ML-r2SCAN+rVV10 gives Ag2HgGeSe3O [Cm] an average electron effective mass of 0.122 m₀.
ML-r2SCAN gives KTmO2 [R-3m] an average electron effective mass of 0.63 m₀.
ML-r2SCAN predicts that Y2Al2FeAuO9 [P2/m] has an average electron effective mass of 4.9 m₀.
ML-r2SCAN predicts that Zr2Al2Ni2WN8 [R3m] has an average electron effective mass of 0.96 m₀.